Rough figures, taken from calculations and perturbed at random

When the 1NN complex of one C atom in place of a host Si atom with an empty Si lattice site in beta-Si3N4 (space group P63/m) is calculated with approximate HSE06 (remark: C_Si–v_Si(-4) may not be converged; some electrons of C_Si–v_Si(-6) may be the host's own; C_Si–v_Si(-6) may not be converged; C_Si–v_Si can rearrange into a lower defect), the ε(-4/-6) − E_V is 4.86 eV. We ran approximate HSE06 on the Sn_Ge-F_i pair in zinc-blende SiGe (an ordered alloy) and found that its transition level for +1/-1 relative to the VBM is 0.31 eV. We ran approximate HSE06 on one C atom in place of a host N atom adjacent to substitutional Zn on the Al site in wurtzite AlN and found that its E(0/-1) − E_VBM is 2.04 eV. When the nearest-neighbour pair of the V_Si defect and the As-on-Si substitution in α-quartz SiO2 (space group P3221) is calculated with approximate HSE06 (remark: As_Si–v_Si(-3) may not be converged; As_Si–v_Si(-5) can rearrange into a lower defect; the host may rearrange around As_Si–v_Si(-5); As_Si–v_Si(-5) may not be converged), the (-3/-5) level measured from the valence band maximum is 6.77 eV. We ran approximate HSE06 on F on O's site next to Mo on In's site in bixbyite In2O3 and found that its position of the +3/+2 level above the VBM is 1.69 eV. We ran approximate HSE06 on an empty Zn lattice site with the In-on-Zn substitution as its nearest neighbour in wurtzite ZnO and found that its +1/0 thermodynamic level (from VBM) is 0.3 eV. We ran approximate HSE06 on C on Al's site next to La on Al's site in α-Al2O3 and found that its ε(+1/0) above the valence band maximum is 4.48 eV. We ran approximate HSE06 on N on O's site next to Ti on Hf's site in HfO2 (space group Pca21) (remark: some electrons of N_O–Ti_Hf(-6) may be the host's own; N_O–Ti_Hf(-6) may not be converged) and found that its position of the -5/-6 level above the VBM is 6.09 eV. We ran approximate HSE06 on Ti substituting for Zr beside substitutional La on the Zr sublattice in monoclinic ZrO2 (space group P21/c) and found that its ε(-1/-2) referenced to the valence band edge is 4.19 eV. When Sn in place of one In atom next to an extra, interstitial F atom in InGaZnO4 (space group P2/m) (an ordered alloy) is calculated with approximate HSE06 (remark: Sn_In–F_i(+1) is lower with its parts further apart; the host may rearrange around Sn_In–F_i(+1); Sn_In–F_i(0) is lower with its parts further apart; Sn_In–F_i can rearrange into a lower defect), the thermodynamic charge transition level (+1/0) from the valence band is 0.45 eV. When the La_Zr-Y_Zr pair in HfZrO4 (space group Pc) (an ordered alloy) is calculated with approximate HSE06 (remark: the host may rearrange around La_Zr–Y_Zr(+1)), the (+1/0) level measured from the valence band maximum is 0.24 eV. We ran approximate HSE06 on the first-neighbour pair formed by an interstitial C atom and Sc on the Si sublattice in 4H-SiC (space group P63mc) (remark: Sc_Si–C_i(+3) can rearrange into a lower defect; Sc_Si–C_i(+3) may not be converged) and found that its E(+3/+1) − E_VBM is -0.16 eV. When Al on Ga's site next to a vacancy of Ga in monoclinic Ga2O3 is calculated with approximate HSE06 (remark: Al_Ga–v_Ga(+1) can rearrange into a lower defect; Al_Ga–v_Ga can rearrange into a lower defect), the thermodynamic +1/0 level above the valence band is 1.31 eV. When a nearest-neighbor pair of a vacancy on the Ga site and a Mn_Ga substitution in wurtzite GaN is calculated with approximate HSE06, the 0/-1 charge-state transition energy above the VBM is 1.26 eV. When As substituting for C beside an As_C substitution in cubic diamond (C) is calculated with approximate HSE06 (remark: As_C–As_C(0) has rearranged away from the named sites; the host may rearrange around As_C–As_C(0); As_C–As_C(0) may not be converged; As_C–As_C(-1) has rearranged away from the named sites; the host may rearrange around As_C–As_C(-1); As_C–As_C(-1) may not be converged), the E(0/-1) − E_VBM is 4.17 eV. When Al on B's site next to N on B's site in h-BN (space group P63/mmc) is calculated with approximate HSE06, the +1/0 level relative to the VBM is 2.64 eV. When the Sn vacancy in rutile SnO2 is calculated with approximate HSE06 (remark: v_Sn(0) can rearrange into a lower defect; the host may rearrange around v_Sn(0); the host may rearrange around v_Sn(-1); v_Sn can rearrange into a lower defect), the transition level above valence band (0/-1) is 1.76 eV. When a complex of a Be atom occupying a Ga site and a missing As atom in CuAu-I ordered InGaAs2 (space group P-4m2) (an ordered alloy) is calculated with approximate HSE06, the (+2/0) level measured from the valence band maximum is 0.6 eV. When C on S's site next to P on S's site in 2H-MoS2 (space group P63/mmc) is calculated with approximate HSE06 (remark: C_S–P_S(-2) has its parts in two layers), the transition level for -1/-2 relative to the VBM is 1.46 eV. We ran approximate HSE06 on Mg on Ti's site next to a vacancy of O in tetragonal SrTiO3 (remark: sensitive to the host's soft mode; the perfect host can distort, which the reference lacks; the host may rearrange around Mg_Ti–v_O(+2)) and found that its location of ε(+2/0) above the valence band edge is 0.53 eV. When Te on As's site next to a vacancy of As in cubic AlAs is calculated with approximate HSE06 (remark: the host may rearrange around Te_As–v_As(-1); Te_As–v_As can rearrange into a lower defect), the 0/-1 ionization level above the VBM is 1.25 eV. When the N_As-H_i complex in zinc-blende GaAs (space group F-43m) is calculated with approximate HSE06, the ε(+1/0) referenced to the valence band edge is 0.67 eV. We ran approximate HSE06 on a C atom occupying a Ge site paired with a H_i interstitial in germanium (remark: at or just beyond a band edge in HSE06) and found that its thermodynamic charge transition level (+1/0) from the valence band is 0.73 eV. When chlorine in place of one tellurium atom beside chlorine on the tellurium site in zinc-blende ZnTe is calculated with approximate HSE06 (remark: the host may rearrange around Cl_Te–Cl_Te(0); the host may rearrange around Cl_Te–Cl_Te(-2)), the transition level above valence band (0/-2) is 2.79 eV. When the Zr-on-La substitution and a vacancy on the O sublattice side by side in hexagonal La2O3 is calculated with approximate HSE06, the +3/+2 ionization level above the VBM is 3.47 eV. We ran approximate HSE06 on the V_O-H_i pair in α-quartz GeO2 (space group P3121) (remark: v_O–H_i(+3) may not be converged) and found that its +3/+1 level relative to the VBM is 2.67 eV. When substitutional Zn on the Ga site next to a vacancy on the P sublattice in zinc-blende GaP (space group F-43m) is calculated with approximate HSE06, the 0/-1 thermodynamic level (from VBM) is 1.84 eV. We ran approximate HSE06 on Al on the Si sublattice as a nearest neighbour of substitutional P on the Si site in zircon, ZrSiO4 and found that its E(+1/0) − E_VBM is 0.59 eV. We ran approximate HSE06 on N at an O site in anatase TiO2 and found that its ε(+5/-1) above the valence band maximum is 2.08 eV.